Estimates from a network trained on simulations for possibly hypothetical materials (not simulated directly)

Formula, Symmetry, System, Functional, Remark, Result
ScCo2Ni7Ag2, Imm2, -, ML-r²SCAN, -, largest spin moment within a sphere 2.05 μB
TaCoAl, P-62m, -, ML-r²SCAN, -, resistivity times mean free path 151 ×10⁻¹⁶ Ω m²
Bi4HfAs2Se2Te, Immm, -, ML-r2SCAN+rVV10, -, net moment 0.000 μB per atom
ReTc2SO8, P-1, -, ML-r2SCAN+rVV10, -, cohesive energy with spin-orbit coupling 5.48 eV/atom
PbSiO3, P212121, neutral O vacancy, ML-r²SCAN, -, change of the net moment by a vacancy 0.000 μB
Zr2TiMnAlPdO12, P2/c, -, ML-r2SCAN+U, -, vibrational free energy (1000 K) -176 meV/atom
Ba6Zn4InAg5, I-43d, -, ML-r2SCAN+rVV10, -, wavelength (dip in reflectance) 453 nm
LiCa2Co2N3, C2/c, -, ML-r2SCAN shifted to the HSE06 gap, -, refractive index at 589 nm 3.59
Cs3PdF5, P4/mbm, -, ML-HSE06, -, refractive index 1.537
BaV2Ni2As2, R3m, -, ML-r²SCAN, -, largest atomic moment 1.44 μB
PdGaAsO6, P4_2nm, -, ML-r2SCAN+U and PBEsol+U, -, largest longitudinal e 0.16 C/m²
ZrSnSe3, P2_13, 300 K, ML-r2SCAN+rVV10, -, lattice thermal conductivity 0.81 W/(m K)
Zn5PdAu6, Immm, -, ML-r²SCAN, -, interband ε2 (1.25 eV) 13.3
Nd(ClO4)3, P63/m, -, ML-r²SCAN, -, vibrational free energy (50 K) 93.9 meV/atom
a-Hf0.49B0.36Sr0.15O1.55N0.08, -, -, ML-r2SCAN with HSE06's shift, a learned potential made the glass; this method failed a lab check, refractive index at 633 nm 1.883
rhombohedral MoB2(10-11)/rhombohedral CrGeTe3(0001) stack, -, -, ML-r2SCAN+rVV10, -, shortest distance across 2.50 Å